A fitted model's guesses for possibly hypothetical materials (not simulated directly):

Calculations on N substituting for Se in RbBSe3 (#14) with ML-r2SCAN+rVV10 with HSE06 band edges (remark: further charges may be stable) yield a (0/1-) charge transition level above the VBM of 0.89 eV. With ML-r²SCAN, we obtain for Ru4Co (#164) a predicted electronic band gap of 0.00 eV. Calculations on Si0.79Ta0.21O2.105 glass with ML-HSE (remark: a learned potential made the glass) yield a predicted gap with tail states of 5.49 eV. With ML-r²SCAN, we obtain for the (11-1) surface of Sr2Y5O9 (C2/m) an electron work function of 2.93 eV. With ML-r²SCAN, we obtain for AgScCr4S8 (F-43m) a bulk modulus K of 89 GPa. With ML-r²SCAN, we obtain for the (010) surface of LaCl3 (Pmmn) (from the bulk band edges) an ionization potential of 7.98 eV. With ML-GW (G0W0@r2SCAN), we obtain for NbCo3Ba3Si2O14 (#150) a predicted electronic band gap of 2.96 eV. Calculations on the Ni5YP3 (1 0 0) surface (#62) with ML-RPBE yield a DFT (RPBE) adsorption energy for S* of -1.79 eV. Calculations on the crystalline WZr/ZrO2 interface with ML-r²SCAN (remark: a learned potential made the glass) yield a rigid work of separation of 4.07 J m⁻². With ML-r2SCAN+rVV10, we obtain for PtSeO3 (#11) a modulus of elasticity in shear of 19.3 GPa. With an ML model of a dielectric-dependent hybrid + spin-orbit coupling, we obtain for Y0.5Bi0.5ScO3/Sr0.5Pb0.5TiO3 (substrate: SrTiO3(001)) (remark: this method failed a lab check) a valence band lineup (Y0.5Bi0.5ScO3 measured from Sr0.5Pb0.5TiO3) of -0.02 eV. Calculations on a PdSn4 contact to 4H-SiC(0001) with ML-r2SCAN with HSE06 band edges (remark: this method failed a lab check) yield an electron barrier height of 1.44 eV. With ML-r²SCAN, we obtain for Dy2Hf8N (#12) a plasma energy of 2.18 eV. Calculations on the In5Ag2Bi4 (1 0 0) surface (#10) with ML-r²SCAN yield an electron work function of 4.21 eV. With ML-r²SCAN, we obtain for RhFe4Co5 (#123) a modulus of elasticity in shear of 106 GPa. With ML-r2SCAN+rVV10, we obtain for LiGe2SeI3 (Pban) an enthalpy of formation of -0.54 eV atom⁻¹. With ML-r2SCANh, we obtain for Y4Ti5Te3O24 (P1) a static relative permittivity of 21.6. Calculations on a VPt3 contact to β-Ga2O3(001) with ML-r²SCAN yield an energy per unit interface area of 1.53 J m⁻². Calculations on Co5GaAlTe3 (#201) with ML-r²SCAN yield a bulk modulus K of 83 GPa. Calculations on the AlAgI4 (1 0 0) surface (#82) with ML-r²SCAN yield a specific surface energy of 0.09 J m⁻². Calculations on NiGaInAl3Ho3 (#189) with ML-r²SCAN yield a modulus of elasticity in shear of 63 GPa. Calculations on F substituting for Se in GaIn2Cu3Se6 (#5) with ML-DD-RSH-CAM (remark: further charges may be stable) yield a (0/1-) charge transition level above the VBM of 1.45 eV. Calculations on MnNa5O6 (#12) with ML-r²SCAN yield a hole eff. mass of 6.9 m_0. With ML-r2SCAN+rVV10, we obtain for the 1L-PdSe2/CuZn(110) interface an unrelaxed W_sep of 1.86 J m⁻². Calculations on bismuth niobate (#146) with ML-r²SCAN yield an ion-clamped dielectric constant of 5.48. With ML-r²SCAN, we obtain for half-Heusler BiNiPr (remark: without LO-TO splitting) a maximum zone-center phonon frequency (no LO-TO splitting) of 147 cm⁻¹. With ML-r2SCAN+rVV10, we obtain for Nb2Sr3O8 (#166) a predicted electronic band gap of 4.94 eV. Calculations on the (20-1) surface of In2SnZn2 (C2/m) with ML-r2SCAN+rVV10 yield an electron work function of 4.16 eV. Calculations on As0.64Sb0.36 glass with ML-r2SCAN+rVV10 (remark: a learned potential made the glass) yield an elastic modulus (E) of 31.9 GPa. Calculations on CdSbP (#5) with ML-r²SCAN yield an enthalpy of formation of -0.06 eV atom⁻¹. With ML-r2SCAN+rVV10 with HSE06 band edges, we obtain for the cubic NaCl(110)/orthorhombic BaSiO3(001) heterojunction a valence band lineup (NaCl measured from BaSiO3) of -0.45 eV. Calculations on Zn4ScCu2Y (#156) with ML-HSE yield an enthalpy of formation of -0.33 eV atom⁻¹.